{"compound": "intermetallic Ca5Mg5Al5Pd4", "space_group": "No. 115", "system": "(100) slab", "method": "ML-RPBE", "adsorption energy of N by RPBE [eV]": -1.19}
{"compound": "Cu2SiTeO2", "space_group": "No. 141", "method": "ML-r²SCAN+rVV10", "estimated band gap [eV]": 0.30}
{"compound": "thallium silver sulfide TlAg31S16", "space_group": "No. 44", "system": "(001) slab", "method": "ML-r²SCAN+rVV10", "ionization potential [eV]": 5.35}
{"compound": "ZnMnZrO4", "space_group": "R-3", "method": "ML-HSE06", "estimated band gap [eV]": 3.56}
{"compound": "ZrN (110) (rock salt type)/Tl (0001) interface", "method": "ML-r²SCAN+rVV10", "remark": "this method failed a lab check", "work of separation [J/m²]": 1.67}
{"compound": "CsNaTe", "space_group": "P4/nmm", "method": "ML-r²SCANh", "energy of formation [eV per atom]": -1.28}
{"compound": "Zn2Cr3Ge2PtO13", "space_group": "No. 5", "method": "ML-HSE06", "estimated band gap [eV]": 2.38}
{"compound": "magnesium scandium nitride Mg6Sc2N", "space_group": "No. 164", "system": "(01-11) slab", "method": "ML-r²SCAN", "surface energy [J/m²]": 0.89}
{"compound": "KNbO3/Y0.5Bi0.5Al0.25Lu0.75O3 heterojunction on a (001) LaGa0.25Sc0.75O3 substrate", "method": "an ML model of a dielectric-dependent hybrid + SOC", "remark": "this method failed a lab check", "hole barrier from the first layer into the second [eV]": -0.95}
{"compound": "Sr5NaGeSe5", "space_group": "No. 8", "method": "ML-r²SCAN", "bulk modulus [GPa]": 37.3}
{"compound": "potassium uranium selenide K2USe3", "space_group": "No. 12", "method": "ML-r²SCAN+rVV10", "energy of formation [eV per atom]": -1.61}
{"compound": "GaAs1−xSbx (x = 0.125)/Al0.5Ga0.5As0.625Sb0.375 heterojunction on a (001) GaP substrate", "method": "ML-HSE06 + SOC", "remark": "this method failed a lab check", "electron barrier from the first layer into the second [eV]": -0.18}
{"compound": "niobium gold aluminum silicide Nb2Au2AlSi", "space_group": "No. 38", "system": "(001) slab", "method": "ML-RPBE", "adsorption energy of O by RPBE [eV]": 0.49}
{"compound": "non-crystalline Mg25.1Si15.4Ti3.5O42N14", "method": "ML-r²SCAN", "remark": "a learned potential made the glass", "estimated gap with tail states [eV]": 2.74}
{"compound": "non-crystalline indium-tin-selenium (33 at.% In, 18 at.% Sn and 49 at.% Se)", "method": "ML-r²SCAN with HSE06's shift", "remark": "a learned potential made the glass; this method failed a lab check", "estimated Tauc gap [eV]": 0.68}
{"compound": "Y2K5Si4O13F", "space_group": "No. 11", "system": "Cl_F defect", "method": "ML-HSE06", "remark": "further charges may be stable", "transition level above valence band (+1/0) [eV]": 0.36}